Properties predicted by machine learning for real and hypothetical materials:

With ML-r²SCAN+D4, we obtain for Cu1 Gd1 S1 Se2 Sr1 in Cmcm, orthorhombic a modulus of elasticity in shear of 32.1 GPa.
Calculations on the Au1 Ge1 In1 Nb3(1 1 2) surface in P4mm, tetragonal with ML-r²SCAN+rVV10 yield a surface energy per unit area of 1.81 J m-2.
With ML-r²SCAN, we obtain for largely disordered SrZr on amorphous Al2O3 with 7 O/nm² between them (remark: a learned potential made the glass; this method failed a lab check) an eWF of 3.05 eV.
Calculations on monolayer GaTe on PtTe2 with ML-r²SCAN+rVV10 with HSE06 band edges (remark: this method failed a lab check) yield an electron injection barrier of 0.79 eV.